| compound | symmetry | system | theory | remark | result |
|---|---|---|---|---|---|
| C₉H₈CuN₄O₃(010) | P1̄ | from the bulk band edges | ML-HSE06 | - | ionization potential 6.66 eV |
| B1 Ta8(101̄0) | R3̄ | - | ML-r2SCAN | - | surface energy 2.76 J/m² |
| H2 O3 Se1(100) | P2₁2₁2₁ | from the bulk band edges | ML-HSE06 | - | ionization potential 7.90 eV |
| sodium(110)/lanthanum phosphate (010) interface | - | - | ML-r²SCAN+rVV10 with HSE06 band edges | - | electron barrier 1.94 eV |
| Ba4 Ga3 Sb3 Se9 Si3 | C2/c | - | ML-r²SCAN+rVV10 | - | energy of formation -1.14 eV per atom |
| Al19 Co9 La5 Zr6 | P4̄3m | - | ML-r2SCAN | - | plasma frequency 1.46 eV |
| BiIn3S4 | Cc | F on S's site | ML-r²SCAN+rVV10 with HSE06 band edges | further charges may be stable | transition level above valence band (+1/0) 1.18 eV |
| monolayer ZrS3 on Rh(100) | - | - | ML-r²SCAN+rVV10 with HSE06 band edges | this method failed a lab check | electron barrier 0.31 eV |
| Ni4 Rh3 | R3̄m | - | ML-r2SCAN | - | shear modulus 116 GPa |
| hafnium(0001)/B-terminated dimolybdenum boride (001) interface | - | - | ML-r²SCAN+rVV10 | this method failed a lab check | work of separation 4.96 J/m² |
| amorphous Ta₀.₆₉Al₀.₂Ba₀.₁₁Ox | - | - | ML-r²SCAN+rVV10 | a learned potential made the glass | formation energy -3.12 eV/atom |
| As1 Si6 | R3̄m | Zn_As center | ML-r²SCAN with HSE06 band edges | further charges may be stable | transition level above valence band (0/-1) 0.25 eV |
| C2/m Ni3Sn4(20-1) on Cmcm Ta3N5(001) | - | - | ML-r²SCAN+rVV10 with HSE06 band edges | this method failed a lab check | electron barrier 0.41 eV |
| C9H8F7NSi | P-1 | - | ML-r²SCAN+rVV10 | - | hole mass 6.8 m_e |
| rhombohedral KErS₂(101̄4) covered by hexagonal YGa₂(112̄0) | - | - | ML-r²SCAN+rVV10 with HSE06 band edges | this method failed a lab check; 4f levels left out | electron barrier 0.81 eV |
| Ca3 Hf1 O9 Sn2 | P3̄m1 | - | ML-r2SCAN | - | hole mass 1.97 m_e |
| scandium arsenide/6H-SiC(0001) metal-semiconductor junction | - | - | ML-r2SCAN | - | interface energy 2.04 J/m² |
| calcium acid pyrophosphate (CaH₂P₂O₇) | C2/c | - | ML-r²SCAN+U | - | predicted band gap 6.41 eV |
| Co4 In1 Sc3 | R3̄m | - | ML-r2SCAN | - | bulk modulus 104 GPa |
| Al1 Ba2 S5 Sb1 | Pnma | Sᵢ center | ML-HSE06 | further charges may be stable | transition level above valence band (+1/0) 0.59 eV |
| bilayer Ca₃Cu₂O₄Cl₂ | - | - | ML-r²SCAN+rVV10 | this method failed a lab check | work of separation 0.323 J/m² |
| Ca1 Ir1 La4(201) | Pmma | - | ML-r2SCAN | - | work function 2.78 eV |
| Au2 La15 Pd3 Rh5 | R3̄m | - | ML-r2SCAN | - | shear modulus 13.6 GPa |
| B2 H4 O9 Zr2 | R3m | - | ML-vdW-DF-cx | - | predicted band gap 4.00 eV |
| Ba8Y3V3Fe2O22 | Fm-3m | - | ML-r²SCAN+U | - | hole mass 8.1 m_e |
| GaAs0.375Sb0.625/In0.1875Al0.4375Ga0.375Sb on InP(001) | - | - | ML-HSE06+SOC | this method failed a lab check | hole barrier from the first layer into the second -0.21 eV |
| H6 K4 Mg1 | R3̄c | - | ML-r²SCAN+rVV10 | - | energy of formation -0.29 eV per atom |
| Ag5 Ir1 Sc2 Si1 | Fmm2 | - | ML-revTPSS | - | predicted band gap 0.00 eV |
| H1 K1 Mn1 O10 P3(100) | P1̄ | from the bulk band edges | ML-HSE06 | - | ionization potential 8.67 eV |
| Cr3 Mo3 Si2 | R32 | - | ML-r2SCAN | - | bulk modulus 247 GPa |
| Fe2 Ge1 Mg2 Pd1 Rh2 | P4/mmm | - | ML-r2SCAN | - | shear modulus 63 GPa |
| amorphous Si70B15Al15 oxide | - | - | ML-r²SCAN+rVV10 | a learned potential made the glass | density 2.21 g/cm³ |